Predictions of a model fitted to DFT for known or invented materials.

We ran ML-r²SCAN+rVV10 on amorphous Ge11In2Te73Se14 (remark: a learned potential made the glass) and found that its Young's modulus E is 18.8 GPa.
When non-crystalline In₁₀La₂₀Se₇₀ is calculated with ML-r²SCAN+rVV10 (remark: a learned potential made the glass), the Young's modulus E is 34.1 GPa.
When non-crystalline Te₆₃Se₂₈Ge₆In₃ is calculated with ML-r²SCAN+rVV10 (remark: a learned potential made the glass), the Young's modulus E is 18.6 GPa.
We ran ML-r2SCAN on a-Fe₄₂B₃₉Co₁₉ (remark: a learned potential made the glass; the modulus is about 15% above a fully relaxed glass's) and found that its Young's modulus E is 222 GPa.
When non-crystalline SnO₂-Al₂O₃ (molar ratio 78.8:21.2) is calculated with ML-r²SCAN+rVV10 (remark: a learned potential made the glass), the Young's modulus E is 144 GPa.
When non-crystalline In₄₄Te₂₆Si₂₅Ge₅ is calculated with ML-r²SCAN+rVV10 (remark: a learned potential made the glass), the Young's modulus E is 43.8 GPa.
We ran ML-r²SCAN+rVV10 on non-crystalline Te₄₀W₃₃Se₁₅Sb₁₂ (remark: a learned potential made the glass) and found that its Young's modulus E is 41.1 GPa.
We ran ML-r²SCAN+rVV10 on non-crystalline PbO-BaO-Bi₂O₃ (molar ratio 52.9:41.3:5.8) (remark: a learned potential made the glass) and found that its Young's modulus E is 30.9 GPa.
When non-crystalline Si₀.₂₆C₀.₃₆H₀.₃₈ (mass density 2.543 g cm⁻³) is calculated with ML-r²SCAN+rVV10 (remark: a learned potential made the glass), the Young's modulus E is 220 GPa.
We ran ML-r²SCAN+rVV10 on amorphous As26Ge35Se39 (remark: a learned potential made the glass) and found that its Young's modulus E is 29.0 GPa.
When non-crystalline GeO₂-BaO-In₂O₃ (molar ratio 56:34.1:9.9) is calculated with ML-r²SCAN+rVV10 (remark: a learned potential made the glass), the Young's modulus E is 58 GPa.
When non-crystalline S₅₃Se₄₃Ge₄ is calculated with ML-r²SCAN+rVV10 (remark: a learned potential made the glass), the Young's modulus E is 10.6 GPa.
We ran ML-r²SCAN+rVV10 on amorphous Sn62Ga20La18 oxide (remark: a learned potential made the glass) and found that its Young's modulus E is 114 GPa.
When non-crystalline ZrO₂-SrO-HfO₂ (molar ratio 69:23:8) is calculated with ML-r²SCAN+rVV10 (remark: a learned potential made the glass), the Young's modulus E is 111 GPa.
We ran ML-r²SCAN+rVV10 on non-crystalline Si₃₉Te₂₂Se₂₁Ge₁₈ (remark: a learned potential made the glass) and found that its Young's modulus E is 38.0 GPa.
When amorphous Sn46B43Ir11 is calculated with ML-r2SCAN (remark: a learned potential made the glass; the modulus is about 15% above a fully relaxed glass's), the Young's modulus E is 78 GPa.
When non-crystalline SiO₂-Ga₂O₃-ZnO (molar ratio 72.5:9.9:17.6) is calculated with ML-r²SCAN+rVV10 (remark: a learned potential made the glass), the Young's modulus E is 65 GPa.
When non-crystalline HfO₂/SiO₂-doped ZnO (11 mol% HfO₂ and 8 mol% SiO₂) is calculated with ML-r²SCAN+rVV10 (remark: a learned potential made the glass), the Young's modulus E is 95 GPa.
When non-crystalline Ti₀.₆₃W₀.₂₇Si₀.₁O₁.₇₄N₀.₃₆ is calculated with ML-r²SCAN+rVV10 (remark: a learned potential made the glass), the Young's modulus E is 102 GPa.
We ran ML-r2SCAN on a-Nb₅₁Co₂₆Fe₂₃ (remark: a learned potential made the glass; the modulus is about 15% above a fully relaxed glass's) and found that its Young's modulus E is 127 GPa.
We ran ML-r²SCAN+rVV10 on non-crystalline B₂O₃-doped TiO₂ (11.7 mol% B₂O₃) (remark: a learned potential made the glass) and found that its Young's modulus E is 108 GPa.
We ran ML-r²SCAN+rVV10 on non-crystalline Se₅₁S₂₂Nb₁₄Sb₁₃ (remark: a learned potential made the glass) and found that its Young's modulus E is 21.1 GPa.
We ran ML-r²SCAN+rVV10 on amorphous Fe89Si11 oxide (remark: a learned potential made the glass) and found that its Young's modulus E is 95 GPa.
When amorphous Zr50As44Hf6 oxide is calculated with ML-r²SCAN+rVV10 (remark: a learned potential made the glass), the Young's modulus E is 89 GPa.
We ran ML-r²SCAN+rVV10 on a-Bi₇₂Si₂₈ (remark: a learned potential made the glass) and found that its Young's modulus E is 30.6 GPa.
We ran ML-r²SCAN+rVV10 on amorphous Hf56Si37Zr7 oxide (remark: a learned potential made the glass) and found that its Young's modulus E is 108 GPa.
We ran ML-r²SCAN+rVV10 on non-crystalline Y₂O₃-doped La₂O₃ (5 mol% Y₂O₃) (remark: a learned potential made the glass) and found that its Young's modulus E is 76 GPa.
When non-crystalline In₂O₃-ZnO-SiO₂ (molar ratio 47.1:36.8:16.2) is calculated with ML-r²SCAN+rVV10 (remark: a learned potential made the glass), the Young's modulus E is 101 GPa.
We ran ML-r²SCAN+rVV10 on non-crystalline Se₄₇Ge₂₂Sb₁₆Te₁₅ (remark: a learned potential made the glass) and found that its Young's modulus E is 18.9 GPa.
We ran ML-r²SCAN+rVV10 on non-crystalline Ge₆₈Te₂₃Sb₉ (remark: a learned potential made the glass) and found that its Young's modulus E is 49.3 GPa.
We ran ML-r²SCAN+rVV10 on non-crystalline Hf₀.₇₁Al₀.₂₉O₁.₄₇N₀.₂₆ (remark: a learned potential made the glass) and found that its Young's modulus E is 160 GPa.
When amorphous B61Y23Si16 oxide is calculated with ML-r²SCAN+rVV10 (remark: a learned potential made the glass), the Young's modulus E is 65 GPa.